Estimated by a model fitted to DFT

We ran ML-estimated HSE06 on the nearest-neighbour configuration of one N atom in an interstitial position and substitutional In on the C site in diamond and found that its reaction energy gain for In_C(-1) + N_i(-1) → In_C–N_i(-2) is -0.26 eV.

When the Br_S-Re_Mo complex in 2H-MoS2 is calculated with ML-HSE06, the pair binding energy (Br_S(+1) + Re_Mo(+1) → Br_S–Re_Mo(+2)) is -0.63 eV.

We ran ML-HSE06 on the nearest-neighbour configuration of a single Sn atom replacing Ga and interstitial Ni in β-Ga2O3 and found that its complex binding energy with E_F at the conduction band's bottom is 0.08 eV.

We ran surrogate HSE06 on Mn at an interstitial site next to a single Sr atom replacing Al in α-Al2O3 [R-3c] and found that its binding energy (positive if they attract) (Sr_Al(-1) + Mn_i(+1) → Sr_Al–Mn_i(0)) is 0.72 eV.

When the Cr_i defect and the N_Si substitutional defect side by side in β-Si3N4 is calculated with ML-estimated HSE06, the binding energy (positive if they attract) (N_Si(-1) + Cr_i(+1) → N_Si–Cr_i(0)) is 4.1 eV.

When substitutional K on the Ge site paired with the F interstitial at nearest-neighbour distance in quartz-type GeO2 is calculated with ML-HSE06, the binding energy when E_F lies at mid-gap is 1.17 eV.

When substitutional W on the B site next to Zr occupying one B site in bulk hexagonal BN is calculated with ML-predicted HSE06, the binding energy (positive if they attract) (W_B(+2) + Zr_B(+1) → W_B–Zr_B(+3)) is -0.91 eV.

We ran ML-predicted HSE06 on the 1NN complex of the W-on-Zr substitution with Si at a site normally held by Zr in m-ZrO2 and found that its charge-conserving binding energy for Si_Zr(-1) + W_Zr(-1) → Si_Zr–W_Zr(-2) is 0.1 eV.

When one Ta atom in place of a host Hf atom in the first coordination shell of interstitial C in HfO2 [Pca21] is calculated with ML-estimated HSE06, the binding energy for Ta_Hf(+1) + C_i(-2) → Ta_Hf–C_i(-1) is 1.19 eV.

When a complex of a C atom occupying a Si site and interstitial Si in Si-I is calculated with estimated HSE06, the energy gain upon C_Si(0) + Si_i(0) → C_Si–Si_i(0) is 1.39 eV.

When Cd on Cu's site next to Cd on Cu's site in cuprite (Cu2O) is calculated with ML-HSE06, the binding energy with pair and constituents neutral is 0.55 eV.

When a nearest-neighbor pair of a Ni interstitial and a Be atom occupying a Si site in 4H-SiC is calculated with ML-HSE06, the complex binding energy with E_F at mid-gap is 1.61 eV.

We ran ML-HSE06 on the V_N defect directly beside F at a site normally held by N in wurtzite GaN [P63mc] and found that its equilibrium binding energy at the valence band's top is -1.54 eV.

We ran ML-estimated HSE06 on F substituting for Ge as a nearest neighbour of the N-on-Ge substitution in germanium and found that its neutral complex dissociation energy is 2.57 eV.

We ran estimated HSE06 on a nearest-neighbor pair of rhenium replacing a tungsten atom and fluorine replacing a selenium atom in bulk 2H-WSe2 and found that its pair binding energy (F_Se(0) + Re_W(0) → F_Se–Re_W(0)) is 0.61 eV.

We ran ML-predicted HSE06 on a nearest-neighbor pair of interstitial Co and La in place of one Sn atom in α-SnO [P4/nmm] and found that its binding energy in the neutral charge state is 1.03 eV.